# ML estimates for known or invented materials (not first-principles results)

1. BaPdIrO6 (space group P-31c): ML-r²SCAN distance to the next conduction band of its spin 0.0 eV
2. Zn2MnF8 (space group C2/m): ML-r2SCAN+U distance to the next conduction band of its spin 0.2 eV
3. FeInGa2O6 (space group P1): ML-r2SCAN+U distance to the next conduction band of its spin 0.1 eV
4. Cs2NaNpO4 (space group P2/m): ML-r²SCAN distance to the next conduction band of its spin 0.1 eV
5. Na6LaFeN5 (space group P42/nmc): ML-r²SCAN distance to the next conduction band of its spin 0.0 eV
6. BaCaNp2O8 (space group P2/c): ML-r²SCAN distance to the next conduction band of its spin 0.0 eV
7. TlGdTe2 (space group R-3m): ML-r2SCAN+rVV10 distance to the next conduction band of its spin 0.0 eV
8. Mn3Ge3Te2O16 (space group Cm): ML-r2SCAN+U distance to the next conduction band of its spin 0.4 eV
9. Co5BiO12 (space group C2/m): ML-r2SCAN+U+rVV10 distance to the next conduction band of its spin 0.1 eV
10. Hg2MnHfO6 (space group P4/mmm): ML-r2SCAN+U distance to the next conduction band of its spin 0.5 eV
11. Ni2Ga2O5 (space group P21/m): ML-r2SCAN+U distance to the next conduction band of its spin 1.0 eV
12. GeNiO3 (space group R-3): ML-r2SCAN+U distance to the next conduction band of its spin 0.9 eV
13. Cs2NiVTe4 (space group Fddd): ML-r2SCAN+rVV10 distance to the next conduction band of its spin 0.0 eV
14. ZnRuF7 (space group C2/m): ML-r²SCAN distance to the next conduction band of its spin 0.0 eV
15. Hg2PdIrF8 (space group P-1): ML-r²SCAN distance to the next conduction band of its spin 0.7 eV
16. Rb2CaCeS4 (space group P2/m): ML-r2SCAN+rVV10 distance to the next conduction band of its spin 0.0 eV
17. MnInO(AsO4) (space group Pnma): ML-r2SCAN+U distance to the next conduction band of its spin 1.5 eV
18. Cu6Se2S4O21 (space group P21): ML-r2SCAN+U distance to the next conduction band of its spin 0.0 eV
19. Ca2TaVBr6 (space group P-1): ML-r2SCAN+U distance to the next conduction band of its spin 0.1 eV
20. Ca2VO4 (space group Cm): ML-r2SCAN+U distance to the next conduction band of its spin 0.0 eV
21. Ca2NiN2 (space group I4/mmm): ML-r²SCAN distance to the next conduction band of its spin 0.1 eV
22. SrMnTeS6 (space group P312): ML-r2SCAN+U distance to the next conduction band of its spin 0.1 eV
23. SrErFe4O7 (space group P21): ML-r2SCAN+U distance to the next conduction band of its spin 0.0 eV
24. Ba2CeMnO6 (space group C2/c): ML-r2SCAN+U distance to the next conduction band of its spin 0.0 eV